# Neural-network predictions for possibly hypothetical materials (not simulated directly)

Crystal	Symmetry	Functional	Result
BaAlO$_2$(O$_2$)	P1, no. 1	ML-r2SCAN	hole effective mass m$_h$* 8.1 m0
Al$_2$CSeN$_2$O$_4$	C2/c, no. 15	ML-r2SCAN	hole effective mass m$_h$* 2.02 m0
K$_8$Rb$_2$TaNbO$_{10}$	P$\bar{1}$, no. 2	ML-r2SCAN	hole effective mass m$_h$* 16.5 m0
Ta$_9$VO$_{25}$	I$\bar{4}$, no. 82	ML-r2SCAN+U	hole effective mass m$_h$* 6.0 m0
MgAl3Ag4B3O12	P-1	ML-r2SCAN	hole effective mass m$_h$* 7.3 m0
Na$_4$Eu$_4$TaP$_3$O$_{16}$	Cm, no. 8	ML-r2SCAN	hole effective mass m$_h$* 45 m0
SrEr$_2$O$_4$	Pnma, no. 62	ML-r2SCAN+rVV10	hole effective mass m$_h$* 2.83 m0
Cs$_2$RaBr$_3$Cl	Immm, no. 71	ML-r2SCAN+rVV10	hole effective mass m$_h$* 3.18 m0
SrLaAuTe2S	Cmcm	ML-r2SCAN+rVV10	hole effective mass m$_h$* 0.59 m0
CsBaPaS$_4$	I4mm, no. 107	ML-r2SCAN	hole effective mass m$_h$* 1.06 m0
Ti$_2$VO$_3$(PO$_4$)	P1, no. 1	ML-r2SCAN+U	hole effective mass m$_h$* 14.7 m0
Li$_4$CoSbO$_6$	P$\bar{1}$, no. 2	ML-r2SCAN+U	hole effective mass m$_h$* 7.0 m0
Li₂Tl₂USe₄	C2/m, no. 12	ML-r2SCAN	hole effective mass m$_h$* 3.3 m0
La$_5$Al$_7$InP$_7$Se$_{15}$	I$\bar{4}$2d, no. 122	ML-r2SCAN+rVV10	hole effective mass m$_h$* 2.70 m0
Rb$_5$Cs$_6$B$_{11}$O$_{22}$	C2, no. 5	ML-r2SCAN	hole effective mass m$_h$* 20.0 m0
Ag$_2$CdSnTe$_3$S	Cm, no. 8	ML-r2SCAN+rVV10	hole effective mass m$_h$* 0.49 m0
CsTl$_2$AgCl$_4$	Cmcm, no. 63	ML-r2SCAN+rVV10	hole effective mass m$_h$* 1.27 m0
Ba$_7$Mn$_4$O$_{13}$	C2/c, no. 15	ML-r2SCAN+U	hole effective mass m$_h$* 15.0 m0
Ba$_3$YCl$_3$F$_6$	P6$_3$/m, no. 176	ML-r2SCAN	hole effective mass m$_h$* 5.6 m0
KBe$_4$P$_3$	R$\bar{3}$m, no. 166	ML-r2SCAN	hole effective mass m$_h$* 0.51 m0
Cs$_3$Sr$_2$CaF$_9$	P$\bar{3}$m1, no. 164	ML-r2SCAN	hole effective mass m$_h$* 8.8 m0
TiSc$_2$TaO$_6$	P1, no. 1	ML-r2SCAN+U	hole effective mass m$_h$* 10.0 m0
Te$_{11}$As$_2$H$_5$NO$_4$	P3, no. 143	ML-r2SCAN+rVV10	hole effective mass m$_h$* 1.03 m0
CaAc$_2$H$_8$	I4$_1$/acd, no. 142	ML-r2SCAN	hole effective mass m$_h$* 0.68 m0
Sr$_3$Li$_5$Fe$_4$F$_{23}$	Immm, no. 71	ML-r2SCAN+U	hole effective mass m$_h$* 17.5 m0
Sr$_3$Ga$_4$O$_9$	C2/c, no. 15	an ML model of a calculation of effective masses (r2SCAN on HSE06's structure, without spin-orbit coupling)	avg. m$_h$* 8.8 m0
CaYGeAsSe6	P21/c	ML-r2SCAN+rVV10	hole effective mass m$_h$* 1.04 m0
Ca$_2$LaSbO$_6$	R$\bar{3}$, no. 148	ML-r2SCAN	hole effective mass m$_h$* 2.68 m0
GeRuTe	Pmn2$_1$, no. 31	ML-r2SCAN	hole effective mass m$_h$* 0.80 m0
CdPtF$_5$	Pc, no. 7	ML-r2SCAN	hole effective mass m$_h$* 3.19 m0
C$_2$Br$_3$N$_3$O$_3$F$_{18}$	P$\bar{1}$, no. 2	ML-r2SCAN+rVV10	hole effective mass m$_h$* 18.8 m0
Ca$_3$Ge$_3$As$_7$P$_3$	R3c, no. 161	ML-r2SCAN+rVV10	hole effective mass m$_h$* 0.61 m0